Surrogate-model predictions for real and hypothetical materials (not simulated directly)

ML-r2SCAN+rVV10 run on CuZn(110) on LiGaO2(100) (β-NaFeO2 structure) (remark: this method failed a lab check) finished: work of adhesion (at most twice the metal's surface energy) = 1.53 J/m²
ML-r2SCAN shifted to the HSE06 gap run on rubidium gallium oxide RbGaO2 (R-3c) finished: refractive index at 589 nm (across c) = 1.71
ML-r2SCAN run on TaCoSi (Pnma) finished: Curie Weiss temperature = 43 K
ML-HSE06 run on BHSe2 (Pnma) finished: electronic polarisability = 9.4 Å³ per formula unit
ML-r2SCAN run on molybdenum nitride Mo2N3 (Cm) finished: width of hyperbolic range = 0.000 eV
ML-r2SCAN+U run on strontium magnesium fluoride (I4/mcm) finished: net moment = 0.000 μB/atom
ML-r2SCAN+rVV10 shifted to the HSE06 gap run on Si12H12Cl4CuRu2 (P-1) finished: birefringence at 589 nm = 0.204
ML-HSE06+SOC run on Hg0.5625Cd0.0625Mg0.375Te/Cd0.875Mg0.125Te on CdS0.375Te0.625(001) finished: estimated second layer's gap = 1.42 eV
ML-r2SCAN run on copper(II) selenide (P42/mcm) finished: mean interband ε2 from 800 to 2500 nm = 12.0
ML-r2SCAN run on intermetallic La2Pt2Al (P4/mbm) finished: wavelength (dip in reflectance) = 467 nm
ML-r2SCAN+U run on magnesium nickel fluoride MgNiF4 (I4/mcm) finished: density = 4.28 g/cm³
ML-r2SCAN run on intermetallic SrCa2Mg3Zn30 (Pmmm) finished: bulk over shear modulus = 1.70
ML-r2SCAN+U run on vanadium zinc cobalt fluoride V3Zn3Co4F21 (P-6m2), at 300 K finished: median free path (heat carriers) = 15.4 nm
ML-r2SCAN+rVV10 run on ZrNCl (R-3m) finished: estimated gap slope with log volume = 0.77 eV
ML-r2SCAN shifted to the HSE06 gap+SOC run on Tl8SnPb7I21Br3 (P1) finished: refractive index at long wavelengths = 2.56
ML-r2SCAN with HSE06's shift run on amorphous B65Si24Al11 oxide (remark: a learned potential made the glass; this method failed a lab check) finished: refractive index at 633 nm = 1.469
ML-r2SCAN+rVV10 run on lanthanum strontium antimonide LaSr8Sb6 (R-3) finished: reflectance (550 nm) = 35.3 %
ML-r2SCAN run on CCr3Ge2Mo3Ta (P2/m) finished: lowest plasma frequency = 1.76 eV
ML-r2SCAN run on AgO8P2Ru (C2/m) finished: log moment slope with log volume = 0.04
ML-r2SCAN+SOC run on bismuth indium rhodium oxide BiInRh2O6 (P21/m) finished: conduction spin splitting = 0.0 meV
ML-r2SCAN run on intermetallic ScZnAl (P63/mmc) finished: reflectance (dip in reflectance) = 39.5 %
ML-r2SCAN run on intermetallic Gd4RuZn (F-43m) finished: reflectance (633 nm) = 53.6 %
ML-r2SCAN+rVV10 run on tetragonal PdHg(101) on a trigonal CaMg2N2(0001) substrate finished: interface dipole = 1.77 eV
ML-r2SCAN+U run on MoO6Sb2 (P-1), at 300 K finished: frequency below which heat is carried (90%) = 309 cm-1
ML-r2SCAN run on Ge12Mg4Ni3Pd9Sn5Y6 (Amm2) finished: states at Fermi level = 0.334 per eV per atom
ML-HSE06+SOC run on AlPSb (Sb content 75%)/InAsSb (Sb content 18.75%) heterojunction, coherently strained to (110)-oriented In0.75Ga0.25Sb finished: estimated first layer's gap = 0.506 eV
ML-r2SCAN+rVV10 run on C14H19ClO (P21/m) finished: distance to the next valence band = 0.004 eV
ML-r2SCAN run on intermetallic Zr4NbPd3 (P4/mmm) finished: interband ε2 (5 eV) = 11.3
ML-r2SCAN run on intermetallic CrPt6Zn (P4/mmm) finished: bulk over shear modulus = 2.72
ML-r2SCAN+U run on As9O24Sn7 (P1) finished: estimated least direct gap slope with log volume = 1.54 eV
ML-r2SCAN run on intermetallic TaPdAl (F-43m), at 300 K finished: frequency below which heat is carried (50%) = 69.3 cm-1
ML-r2SCAN run on YCuSiP3 (Fdd2) finished: interband ε2 (0.75 eV) = 11.1